Neural-network predictions for known or invented materials:

Formula & Symmetry & System & Method & Remark & Result \\
\hline
ScCu2Ga on Si(001), with segregated B & - & - & ML-r2SCAN meta-GGA & - & interfacial energy 0.47 J m⁻² \\
amorphous La22.2Sr14.4P4.5O58.9 & - & - & ML-r2SCAN meta-GGA & a learned potential made the glass & εs 19.3 \\
Sb4P6W4Se6O45 & P-1 & (10-2) face & ML-r2SCAN meta-GGA & - & ionization energy 7.47 eV \\
Li2PbGeSe4 & Cm & - & ML-HSE06 hybrid DFT & - & high-frequency dielectric constant 7.07 \\
SrYF5 & C2/c & Hf_{Y} & ML-r²SCAN with HSE06 band edges & further charges may be stable & ε(-/0) − Ev 8.85 eV \\
amorphous Au81Mg19 oxynitride with 35% N & - & - & an ML model of a learned potential & - & ρ 4.96 g/cm3 \\
FrK4F5 & C2/m & - & ML-r2SCAN meta-GGA & - & E_f -2.89 eV atom⁻¹ \\
KCl(001) (rock salt structure) with a Co(0001) overlayer & - & - & ML-r²SCAN+rVV10 with HSE06 band edges & - & φBn 2.78 eV \\
V3Si on amorphous ZrO2 & - & - & ML-r2SCAN meta-GGA & a learned potential made the glass; this method failed a lab check & effective workfunction Φ_eff 4.01 eV \\
IrP2O6 & P42/mnm & - & ML-r2SCAN meta-GGA & - & bulk modulus K 184 GPa \\
Cd2CuO2F2 & I4/mmm & - & ML-PBEsol+U & - & high-frequency dielectric constant 4.91 \\
amorphous Ti–Si–O–N (19.2 at.% Ti, 17.1 at.% Si, 45.9 at.% O and 17.8 at.% N) & - & - & ML-r²SCAN+rVV10 & a learned potential made the glass & ρ 3.31 g/cm3 \\
V5MoSn2 & P-4m2 & - & ML-r2SCAN meta-GGA & - & E_f -0.11 eV atom⁻¹ \\
Mg2CrCd3FeO8 & P-1 & - & ML-r2SCAN meta-GGA & - & average electron effective mass 1.32 m_e \\
fcc Al & - & dilute Ga impurity & ML-r2SCAN meta-GGA & - & heat of solution with respect to the pure elemental solute 0.30 eV \\
Ti-ended Ti2SnC(0001) (211 MAX structure) with a Ru(0001) overlayer & - & - & ML-r²SCAN+rVV10 & this method failed a lab check & work of interfacial separation per unit area 5.67 J m⁻² \\